Estimated by a model fitted to DFT

[estimated r2SCAN+rVV10] Ni₂Ge(001) [Pnma] with a Li(100) [Im-3m] overlayer: work per unit area to separate the interface into two free surfaces = 2.47 J/m²
[estimated r2SCAN+rVV10] Na(100) [Im-3m] with a Ti₃AlN(110) [Pm-3m] overlayer: work per unit area to separate the interface into two free surfaces = 0.99 J/m²
[estimated r2SCAN+rVV10] P4/mmm NbRu(101) on P4/mmm K2PdCl4(111) (remark: this method failed a lab check: work of separation): work per unit area to separate the interface into two free surfaces = 1.96 J/m²
[estimated r2SCAN+rVV10] LaAlO₃(110) [Pm-3m] with an InGaN₂(100) [Pmc2₁] [wurtzite (11-20)] overlayer: work per unit area to separate the interface into two free surfaces = 1.99 J/m²
[estimated r2SCAN+rVV10] Si(100) [Fd-3m] with a SnSe₂(0001) [P-3m1] overlayer: work per unit area to separate the interface into two free surfaces = 1.68 J/m²
[estimated r2SCAN+rVV10] P6222 NbGe2(10-10) on I4/mmm Pt2Si(101): work per unit area to separate the interface into two free surfaces = 2.77 J/m²
[estimated r2SCAN+rVV10] YP(100) [Fm-3m] with a NiB(111) [Cmcm] overlayer: work per unit area to separate the interface into two free surfaces = 1.66 J/m²
[estimated r2SCAN+rVV10] Nb₆C₅(021) [C2/m] with an YPt₂(111) [Fd-3m] overlayer: work per unit area to separate the interface into two free surfaces = 3.74 J/m²
[estimated r2SCAN+rVV10] Tl(10-10) [P6₃/mmc] with a VTc(110) [Pm-3m] overlayer: work per unit area to separate the interface into two free surfaces = 2.15 J/m²
[estimated r2SCAN+rVV10] VTc(111) [Pm-3m] with a Nb₃Te(100) [Pm-3n] overlayer: work per unit area to separate the interface into two free surfaces = 4.84 J/m²
[estimated r2SCAN+rVV10] Sb₂S₃(100) [Pnma] with a FePt(100) [P4/mmm] overlayer (remark: this method failed a lab check: work of separation): work per unit area to separate the interface into two free surfaces = 2.2 J/m²
[estimated r2SCAN+rVV10] HfGeO₄(001) [I4₁/a] with a TeO₂(100) [P4₁2₁2] overlayer: work per unit area to separate the interface into two free surfaces = 0.42 J/m²
[estimated r2SCAN+rVV10] MgSiAs₂(101) [I-42d] with a NbO(100) [Pm-3m] overlayer (remark: this method failed a lab check: work of separation): work per unit area to separate the interface into two free surfaces = 2.4 J/m²
[estimated r2SCAN+rVV10] MoTe₂(0001) [P6₃/mmc] with a HfO₂(110) [Fm-3m] overlayer: work per unit area to separate the interface into two free surfaces = 0.46 J/m²
[estimated r2SCAN+rVV10] LaH₂(111) [Fm-3m] with an YB₄(110) [P4/mbm] overlayer: work per unit area to separate the interface into two free surfaces = 3.15 J/m²
[estimated r2SCAN+rVV10] Ta-terminated ε-Fe2N-structured Ta₂N(10−11)–La(001) interface (remark: this method has passed no lab check, and failed one on pairs that react): reversible work per unit area to separate the interface into two free surfaces = 3.22 J/m²